At the ML-DFT-HSE06 level, (H3O)CdCl2F (P-3m1) shows an estimated band gap of 4.86 eV.

At the ML-DFT-r2SCAN level, a neutral Sc vacancy in Sc8ZrN6 (C2/m) (Sc-rich) shows a formation energy of 3.42 eV.

At the ML-DFT-r2SCAN level, Cs₃Li₂SrNbCoAs₄ (P1) shows a formation energy of -0.70 eV/atom.

At the ML-r²SCAN+rVV10 level, the Ir (001)–BaO (001) interface (remark: this method failed a lab check) shows a work of separation of 1.41 J/m².